Machine-learning estimates for materials that may not exist

## CuNiC (P$\bar{6}$2m)
ML-r²SCAN results
stiffness matrix element C$_{11}$: 335 GPa

## Co$_3$Fe(PO$_4$)$_4$ (Pm)
ML-r2SCAN+U results
stiffness matrix element C$_{11}$: 131 GPa

## LiPbPaS4 (Imma)
ML-r2SCAN+rVV10 results
stiffness matrix element C$_{11}$: 71 GPa

## Ga$_3$Cu$_4$ (I4/mmm)
ML-r²SCAN results
stiffness matrix element C$_{11}$: 154 GPa

## BaCaMgAsP (Cmc2$_1$)
ML-r2SCAN+rVV10 results
stiffness matrix element C$_{11}$: 105 GPa

## MgBe$_2$Hg$_3$Te$_6$ (Pc)
ML-r2SCAN+rVV10 and r2SCAN results
stiffness matrix element C$_{11}$: 74 GPa

## La$_3$Zr$_3$Fe$_9$Ni$_7$Ge$_6$B$_2$ (P$\bar{6}$)
ML-r²SCAN results
stiffness matrix element C$_{11}$: 213 GPa

## KIn5Te6 (P-3m1)
ML-r2SCAN+rVV10 results
stiffness matrix element C$_{11}$: 62 GPa

## SrGd$_3$HfO$_9$ (P2$_1$/c)
ML-r²SCAN results
stiffness matrix element C$_{11}$: 204 GPa

## Mg2VIn8 (P4/mmm)
ML-r²SCAN results
stiffness matrix element C$_{11}$: 74 GPa

## CdS$_2$I (P2$_1$/c)
ML-r2SCAN+rVV10 results
stiffness matrix element C$_{11}$: 39 GPa

## Sc$_4$PS$_3$ (Cmmm)
ML-r²SCAN results
stiffness matrix element C$_{11}$: 204 GPa

## BaSrLaAg$_9$ (R$\bar{3}$m)
ML-r²SCAN results
stiffness matrix element C$_{11}$: 86 GPa

## LaZnAl (Pnma)
ML-r²SCAN results
stiffness matrix element C$_{11}$: 113 GPa

## TaPd$_2$Zn$_5$ (I4/mmm)
ML-r²SCAN results
stiffness matrix element C$_{11}$: 213 GPa

## FeCuAu$_2$ (P4/mmm)
ML-r²SCAN results
stiffness matrix element C$_{11}$: 197 GPa

## Sc$_5$Mn$_{15}$Zn$_4$Co$_{16}$ (P$\bar{1}$)
ML-r²SCAN results
stiffness matrix element C$_{11}$: 226 GPa

## Y$_2$FeGe$_3$ (Pmm2)
ML-r²SCAN results
stiffness matrix element C$_{11}$: 142 GPa

## La$_8$Rh$_5$Ir (Cmcm)
ML-r²SCAN results
stiffness matrix element C$_{11}$: 95 GPa

## orthorhombic Ir2TbN2 (#70)
ML-r²SCAN results
stiffness matrix element C$_{11}$: 337 GPa

## ScMg$_2$Ir$_2$ (Cmmm)
ML-r²SCAN results
stiffness matrix element C$_{11}$: 201 GPa

## C$_6$H$_{24}$Ba$_2$N$_2$NiO$_{24}$ (P$\bar{1}$)
ML-r2SCAN+U results
stiffness matrix element C$_{11}$: 44 GPa

## Na$_2$InSe$_2$S (Cc)
ML-r2SCAN+rVV10 results
stiffness matrix element C$_{11}$: 46 GPa

## Hf$_3$Pt$_5$ (P4/mmm)
ML-r²SCAN results
stiffness matrix element C$_{11}$: 276 GPa

## PbTc$_4$Cl$_{11}$ (Pmma)
ML-r²SCAN results
stiffness matrix element C$_{11}$: 52 GPa

## C$_7$H$_6$HgI$_2$N$_2$ (P2$_1$/c)
ML-r2SCAN+rVV10 results
stiffness matrix element C$_{11}$: 19 GPa

## LaV2Se (Cmcm)
ML-r²SCAN results
stiffness matrix element C$_{11}$: 141 GPa

## Sr$_2$CaMoO$_6$ (P2$_1$/c)
ML-r2SCAN+rVV10 results
stiffness matrix element C$_{11}$: 204 GPa

## Sm$_3$Al$_3$V$_2$Fe$_3$Si$_6$ (Cmcm)
ML-r²SCAN results
stiffness matrix element C$_{11}$: 234 GPa

## ZnP$_2$F (Cmcm)
ML-r²SCAN results
stiffness matrix element C$_{11}$: 120 GPa

## Cs2WF7 (Pnma)
ML-r2SCAN+U results
stiffness matrix element C$_{11}$: 30 GPa

## MnZnO$_3$ (P$\bar{1}$)
ML-r2SCAN+U results
stiffness matrix element C$_{11}$: 316 GPa